Machine-learning estimates

## Sr2La2O5 (Cmcm)
ML-hybrid DFT (HSE06) results
predicted VBM–CBM gap: 4.5 eV

## CdInGaO4 (Cmcm)
ML-DFT (r2SCAN) results
effective mass (holes): 1.7 m₀

## TlSi (Pnma)
ML-DFT (r2SCAN) results
compression modulus: 34 GPa

## amorphous B55Ni38Ta7 oxide
ML-r²SCAN+rVV10 results
remark: a learned potential made the glass
modulus of elasticity in tension: 65 GPa

## (1 0 2)-oriented Y2NiRh3Ga4 surface (P-4m2)
ML-DFT (r2SCAN) results
H2O adsorption energy (r2SCAN): -0.9 eV

## Mo (Im-3m), dilute Ag solute
ML-DFT (r2SCAN) results
heat of solution with respect to the pure elemental solute: 2.0 eV

## NiPt8B5 (Pa-3)
ML-DFT (r2SCAN) results
formation energy from the elements: -0.2 eV atom⁻¹

## film of Cu3Sn(001) on c-BN(110)
ML-r²SCAN+rVV10 with HSE06 band edges results
remark: this method failed a lab check
electron barrier height: 2.4 eV